Estimated by a model fitted to DFT

Within estimated DFT-HSE06, a complex of Zn-site Ga and the Fe interstitial (Ga_Zn–Fe_i) in zinc monoxide (remark: shallow levels aren't counted) is found to have an E(2+/+) - E_VBM of 1.95 eV.
Ba on W's site next to Si on W's site in 2H-WS2 in P63/mmc was studied in ML-predicted DFT-HSE06 (remark: shallow levels aren't counted), where its acceptor ionization energy (0/-) equals 0.47 eV.
B on In's site next to a vacancy of In in InGaZnO4 in P2/m (an ordered alloy) was studied in ML-predicted DFT-HSE06 (remark: shallow levels aren't counted), where its E(0/2-) - E_VBM equals 1.39 eV.
Within estimated DFT-HSE06, a complex of Ca-site Ga and Ca-site Sn (Ga_Ca–Sn_Ca) in fluorite calcium difluoride (remark: shallow levels aren't counted) is found to have an E(+/-) - E_VBM of 7.05 eV.
Within surrogate DFT-HSE06, a complex of Ga-site Al and O-site N (Al_Ga–N_O) in β-gallium sesquioxide in #12 (remark: shallow levels aren't counted) is found to have an acceptor ionization energy (0/-) of 2.51 eV.
A complex of Si-site Mg and Si-site Sr (Mg_Si–Sr_Si) in sinoite (disilicon dinitride oxide) was studied in ML-DFT-HSE06 (remark: shallow levels aren't counted), where its E(+/0) - E_VBM equals 0.68 eV.
Within ML-estimated DFT-HSE06, a complex of O-site Se and an O vacancy (Se_O–V_O) in m-hafnium(IV) oxide (remark: shallow levels aren't counted) is found to have an E(2+/+) - E_VBM of 4.07 eV.
A complex of Ga-site Fe and the Co interstitial (Fe_Ga–Co_i) in gallium mononitride was studied in ML-estimated DFT-HSE06 (remark: shallow levels aren't counted), where its E(+/0) - E_VBM equals 2.16 eV.